Properties predicted by machine learning for real and hypothetical materials:

Within ML-r²SCAN+rVV10, the (210) surface of Ba2GdCl7 (Pnnm) (from the bulk band edges) is found to have an ionisation energy of 7.51 eV. a (011)-oriented Ag2GeO3 surface (P212121) (from the bulk band edges) was studied in ML-HSE06, where its ionisation energy equals 6.16 eV. a (010)-oriented Na2Ni2Mo3O12 surface (P-1) (from the bulk band edges) was studied in ML-HSE06, where its ionisation energy equals 8.03 eV. a (110)-oriented MgCr2Se4 surface (C2/m) (from the bulk band edges) was studied in ML-HSE06, where its ionisation energy equals 5.91 eV. a (21-30)-oriented BaTiO3 surface (P63/mmc) (from the bulk band edges) was studied in ML-HSE06, where its ionisation energy equals 6.53 eV. a (010)-oriented Na3CdSiP17 surface (Cm) (from the bulk band edges) was studied in ML-HSE06, where its ionisation energy equals 5.03 eV. Within ML-HSE06, a (100)-oriented H3PO4 surface (P21/c) (from the bulk band edges) is found to have an ionisation energy of 9.27 eV. a (10-12)-oriented SrAs4Se7 surface (P-3m1) (from the bulk band edges) was studied in ML-r²SCAN+rVV10, where its ionisation energy equals 4.85 eV. a (001)-oriented BaYMn2W3O15 surface (Cm) (from the bulk band edges) was studied in ML-HSE06, where its ionisation energy equals 6.23 eV. a (11-2)-oriented CdZrV2O8 surface (C2/m) (from the bulk band edges) was studied in ML-HSE06, where its ionisation energy equals 8.75 eV. Within ML-r²SCAN+U, the (100) surface of CaLaTiWO6 (Pc) (from the bulk band edges) is found to have an ionisation energy of 3.25 eV. Within ML-r2SCAN, the (11-20) surface of Sr3GeN3 (R-3) (from the bulk band edges) is found to have an ionisation energy of 2.31 eV. The (110) surface of CoIr2Te4 (Fd-3m) (from the bulk band edges) was studied in ML-r2SCAN, where its ionisation energy equals 4.99 eV. Within ML-r²SCAN+rVV10, a (110)-oriented Gd5C2Cl9 surface (P21/c) (from the bulk band edges) is found to have an ionisation energy of 5.06 eV. a (100)-oriented Sr2HfO4 surface (Pnma) (from the bulk band edges) was studied in ML-HSE06, where its ionisation energy equals 5.13 eV. a (110)-oriented WGeO5 surface (P2221) (from the bulk band edges) was studied in ML-HSE06, where its ionisation energy equals 9.64 eV. Within ML-r²SCAN+rVV10, a (100)-oriented Na2AgP surface (Cmcm) (from the bulk band edges) is found to have an ionisation energy of 2.66 eV. a (107)-oriented Mg3Sr4O7 surface (Immm) (from the bulk band edges) was studied in ML-r2SCAN, where its ionisation energy equals 3.86 eV. a (110)-oriented TiGeO3 surface (Pbcn) (from the bulk band edges) was studied in ML-HSE06, where its ionisation energy equals 6.25 eV. Within ML-r2SCAN, a (10-1)-oriented Ag2HgSiTe4 surface (Pc) (from the bulk band edges) is found to have an ionisation energy of 5.10 eV. Within ML-r²SCAN+rVV10, a (01-12)-oriented Ag2PtF6 surface (R-3) (from the bulk band edges) is found to have an ionisation energy of 7.76 eV. a (001)-oriented MgSnP2 surface (I-42d) (from the bulk band edges) was studied in ML-r2SCAN, where its ionisation energy equals 5.70 eV. Within ML-HSE06, a (100)-oriented V2Si2Te3RuS4 surface (P21) (from the bulk band edges) is found to have an ionisation energy of 5.54 eV. Within ML-HSE06, a (211)-oriented ordered Mg0.75Zn0.25Se surface (F-43m) (from the bulk band edges) is found to have an ionisation energy of 6.80 eV. The (100) surface of Bi2O2S (C2/c) (from the bulk band edges) was studied in ML-HSE06, where its ionisation energy equals 5.18 eV. a (401)-oriented Cu2Co(BO3)2 surface (C2/m) (from the bulk band edges) was studied in ML-HSE06, where its ionisation energy equals 6.82 eV. Within ML-HSE06, the (100) surface of Hf6TeO14 (P-1) (from the bulk band edges) is found to have an ionisation energy of 6.40 eV. Within ML-HSE06, a (0001)-oriented HoInSO6 surface (P312) (from the bulk band edges) (remark: 4f levels left out) is found to have an ionisation energy of 8.38 eV. Within ML-r²SCAN+rVV10, a (131)-oriented Bi2S3 surface (C2/m) (from the bulk band edges) is found to have an ionisation energy of 5.62 eV. The (11-2) surface of Ca5MnS6 (C2/m) (from the bulk band edges) was studied in ML-HSE06, where its ionisation energy equals 5.10 eV. a (120)-oriented K2Te3 surface (Pnma) (from the bulk band edges) was studied in ML-HSE06, where its ionisation energy equals 4.35 eV. Within ML-r2SCAN, a (011)-oriented SrLi6Ga2B2O13 surface (Cm) (from the bulk band edges) is found to have an ionisation energy of 5.25 eV.